As1 Cu1 Ge1 Te1 (space group R3m), (0001) slab; ML-RPBE; H adsorption energy (RPBE) 0.19 eV
Au4 Mn1 Ni3 Zn2 Zr2 (space group P6_3/mmc), (10-10) slab; ML-r2SCAN; E_ads(H) from r2SCAN -0.62 eV
Co3 Si1 Sn1 (space group Pmc2_1), (111) slab; ML-r2SCAN; E_ads(O) from r2SCAN -0.44 eV
Bi1 Co1 O4 (space group P2/c), (010) slab; an ML model of the study of adsorption in HSE06+D4 (starting from r2SCAN's structures); ΔE_ads of Cl (HSE06-D4) 0.47 eV
AuTa (space group P21/m), (10-1) surface; ML-r2SCAN; E_ads(H) from r2SCAN -0.55 eV
As4 Ga2 Si1 Zn1 (space group I-4), (100) slab; an ML model of the study of adsorption in HSE06 (starting from r2SCAN+rVV10's structures); E_ads(H) from HSE06 -0.16 eV
Ag3 As1 (space group I4/mmm), (101) slab; an ML model of the study of adsorption in HSE06 (starting from r2SCAN's structures); E_ads(S) from HSE06 -0.10 eV
Ba1 Sb1 Te4 Zn1 (space group Pc), (010) slab; ML-RPBE; C adsorption energy (RPBE) 4.51 eV
B30 Fe3 Mn5 Ru2 (space group P-6m2), (11-20) slab; ML-RPBE; E_ads of CO (RPBE) -1.80 eV
gersdorffite-P213 (NiAsS), (100) slab; ML-r2SCAN; E_ads(H) from r2SCAN 0.02 eV
Ga3 Sr2 Ta2 (space group P6/mmm), (0001) slab; an ML model of the study of adsorption in HSE06+D4 (starting from r2SCAN's structures); ΔE_ads of H (HSE06-D4) -0.84 eV
Au6 Cr1 Mg1 (space group P4/mmm), (101) slab; ML-RPBE; N adsorption energy (RPBE) 1.29 eV
Er8 Ga6 Si3 W3 Y4 (space group I4/mmm), (100) slab; an ML model of the study of adsorption in HSE06 (starting from r2SCAN's structures); E_ads(H) from HSE06 -1.26 eV
Ba1 O6 W1 Zr1 (space group P-31c), (0001) slab; ML-r2SCAN; NH3 adsorption energy using the regularized-restored SCAN (r²SCAN) functional -0.79 eV
LaTaRh2Sb2 (space group Pmn21), (010) surface; ML-BEEF-vdW, on RPBE's structures; energy of adsorption E_ad of hydrogen at the BEEF-vdW level -0.28 eV
S8 Sr1 Ta4 (space group P-6m2), (20-21) slab; ML-RPBE; S adsorption energy (RPBE) -1.11 eV
PoSbAs2Pd3Rh3 (space group P-3m1), (0001) surface; an ML model of the study of adsorption in HSE06+D4 (starting from r2SCAN's structures); H2O adsorption energy (HSE06+D4) -0.24 eV
LiCuAl2O4 (space group I-4), (121) surface; an ML model of the study of adsorption in HSE06 (starting from r2SCAN+rVV10's structures); E_ads(S) from HSE06 -0.75 eV
Rh3 Ti1 (space group Pmmn), (021) slab; ML-r2SCAN; E_ads(S) from r2SCAN -2.74 eV
Hf1 O2 (space group I4_1/amd), (101) slab; an ML model of the study of adsorption in HSE06 (starting from r2SCAN's structures); E_ads(F) from HSE06 1.93 eV
Al1 Ba1 Ga26 La1 O5 Ti8 (space group Amm2), (001) slab; ML-r2SCAN; OH adsorption energy using the regularized-restored SCAN (r²SCAN) functional -0.81 eV
In2 Mg1 N4 Sn1 (space group Pc), (010) slab; an ML model of the study of adsorption in HSE06+D4 (starting from r2SCAN+rVV10's structures); ΔE_ads of S (HSE06-D4) -0.71 eV
HfGe2 (space group I4/mmm), (001) surface; ML-r2SCAN; N2 adsorption energy using the regularized-restored SCAN (r²SCAN) functional -0.30 eV
Ag14 Ni6 Rb3 Sb8 (space group C2/m), (100) slab; ML-RPBE; E_ads of NH2 (RPBE) 0.25 eV
Ag5 Au1 Cu1 In5 Ir12 (space group P4mm), (101) slab; ML-r2SCAN; E_ads(H) from r2SCAN -0.79 eV
B1 Fe1 Tc1 (space group Fmmm), (131) slab; ML-r2SCAN; E_ads(O) from r2SCAN -1.24 eV
Cu1 Hf1 Ni4 (space group F-43m), (111) slab; ML-RPBE; H adsorption energy (RPBE) -0.65 eV
ZnMoN2 (space group P-6m2), (20-21) surface; ML-r2SCAN; H2O adsorption energy using the regularized-restored SCAN (r²SCAN) functional -1.14 eV
PdH6C4O4 (space group P2_1/m), (001) slab; an ML model of the study of adsorption in HSE06 (starting from r2SCAN+rVV10's structures); E_ads(O) from HSE06 3.30 eV
Ni6 P1 Sc2 (space group C2/m), (001) slab; ML-RPBE; E_ads of CO (RPBE) -1.92 eV
Al9 Nb3 Ti4 (space group P4/mmm), (101) slab; ML-RPBE; C adsorption energy (RPBE) 1.45 eV
Ru1 Sb1 Y1 (space group Pnma), (120) slab; ML-RPBE; N adsorption energy (RPBE) -0.53 eV